{"formula": "Ag(111) on V2C(110)", "xc": "ML-r2SCAN+rVV10", "remark": "this method failed a lab check", "work of separation [J/m²]": 2.54}
{"formula": "La(001) on CaF2(111)", "xc": "ML-r2SCAN+rVV10", "remark": "this method failed a lab check", "work of separation [J/m²]": 0.58}
{"formula": "Pt(001) on Li3PO4(110)", "xc": "ML-r2SCAN+rVV10", "remark": "this method failed a lab check", "work of separation [J/m²]": 0.68}
{"formula": "Cu(111) on C49-structured TiSi2(001)", "xc": "ML-r2SCAN+rVV10", "remark": "this method failed a lab check", "work of separation [J/m²]": 3.10}
{"formula": "Pt(111) on Mo2N(001)", "xc": "ML-r2SCAN+rVV10", "remark": "this method failed a lab check", "work of separation [J/m²]": 4.00}
{"formula": "V(110) on BeAl2O4(101)", "xc": "ML-r2SCAN+rVV10", "remark": "this method failed a lab check", "work of separation [J/m²]": 2.24}
{"formula": "K(110) on Pt-ended PtCoO2(0001)", "xc": "ML-r2SCAN+rVV10", "remark": "this method failed a lab check", "work of separation [J/m²]": 2.13}
{"formula": "Ir(001) on MoN(0001) (δ-MoN structure)", "xc": "ML-r2SCAN+rVV10", "remark": "this method failed a lab check", "work of separation [J/m²]": 4.10}
{"formula": "Cu3Au(111) on WC-ended W2C(110)", "xc": "ML-r2SCAN+rVV10", "remark": "this method failed a lab check", "work of separation [J/m²]": 3.26}
{"formula": "La(111) on Mo2C(111)", "xc": "ML-r2SCAN+rVV10", "remark": "this method failed a lab check", "work of separation [J/m²]": 3.16}
{"formula": "Sb(0001) on WO3(−101) (monoclinic tungsten trioxide structure)", "xc": "ML-r2SCAN+rVV10", "remark": "this method failed a lab check", "work of separation [J/m²]": 0.35}
{"formula": "Pt(001) on KBr(001) (rock salt structure)", "xc": "ML-r2SCAN+rVV10", "remark": "this method failed a lab check", "work of separation [J/m²]": 0.63}
{"formula": "Ag(111) on B-ended YB2(0001) (aluminium diboride structure)", "xc": "ML-r2SCAN+rVV10", "remark": "this method failed a lab check", "work of separation [J/m²]": 2.92}
{"formula": "Co(0001) on Ca-ended CaSnO3(010)", "xc": "ML-r2SCAN+rVV10", "remark": "this method failed a lab check", "work of separation [J/m²]": 1.20}
{"formula": "Sn(100) on Pd-ended PdCoO2(0001)", "xc": "ML-r2SCAN+rVV10", "remark": "this method failed a lab check", "work of separation [J/m²]": 3.64}
{"formula": "TiN(001) on SrMoO3(110) (cubic perovskite structure)", "xc": "ML-r2SCAN+rVV10", "remark": "this method failed a lab check", "work of separation [J/m²]": 1.71}
{"formula": "Ir(111) on Sc2Si2O7(111)", "xc": "ML-r2SCAN+rVV10", "remark": "this method failed a lab check", "work of separation [J/m²]": 1.01}
{"formula": "Cu(001) on MoB2(10−14) (rhombohedral MoB2 structure)", "xc": "ML-r2SCAN+rVV10", "remark": "this method failed a lab check", "work of separation [J/m²]": 3.32}
{"formula": "La(001) on Mo-ended Mo2B(001)", "xc": "ML-r2SCAN+rVV10", "remark": "this method failed a lab check", "work of separation [J/m²]": 2.95}
{"formula": "Ni(111) on NiSi2(111)", "xc": "ML-r2SCAN+rVV10", "remark": "this method failed a lab check", "work of separation [J/m²]": 3.68}
{"formula": "K(110) on Al-ended Ti2AlC(0001)", "xc": "ML-r2SCAN+rVV10", "remark": "this method failed a lab check", "work of separation [J/m²]": 0.79}
{"formula": "Pd(111) on Ti-ended CaTiO3(010)", "xc": "ML-r2SCAN+rVV10", "remark": "this method failed a lab check", "work of separation [J/m²]": 1.37}
{"formula": "Mo(110) on VC(001)", "xc": "ML-r2SCAN+rVV10", "remark": "this method failed a lab check", "work of separation [J/m²]": 4.11}
{"formula": "Zr(0001) on rutile-structured GeO2(100)", "xc": "ML-r2SCAN+rVV10", "remark": "this method failed a lab check", "work of separation [J/m²]": 4.68}
{"formula": "Cu(111) on CaWO4(001)", "xc": "ML-r2SCAN+rVV10", "remark": "this method failed a lab check", "work of separation [J/m²]": 0.52}
{"formula": "Mo(110) on SrO-ended SrTiO3(001) (cubic perovskite structure)", "xc": "ML-r2SCAN+rVV10", "remark": "this method failed a lab check", "work of separation [J/m²]": 1.05}
{"formula": "Hf(0001) on BaO(001)", "xc": "ML-r2SCAN+rVV10", "remark": "this method failed a lab check", "work of separation [J/m²]": 1.40}
{"formula": "Re(0001) on β-gallia-structured Ga2O3(010)", "xc": "ML-r2SCAN+rVV10", "remark": "this method failed a lab check", "work of separation [J/m²]": 2.47}
{"formula": "Mo(110) on PdSi(011) (MnP structure)", "xc": "ML-r2SCAN+rVV10", "remark": "this method failed a lab check", "work of separation [J/m²]": 3.78}
{"formula": "Sn(100) on PdSi(111)", "xc": "ML-r2SCAN+rVV10", "remark": "this method failed a lab check", "work of separation [J/m²]": 1.60}
{"formula": "Cu(001) on Y2Si2O7(110) (thortveitite structure)", "xc": "ML-r2SCAN+rVV10", "remark": "this method failed a lab check", "work of separation [J/m²]": 0.96}
{"formula": "Nb(110) on PbF2(111)", "xc": "ML-r2SCAN+rVV10", "remark": "this method failed a lab check", "work of separation [J/m²]": 1.42}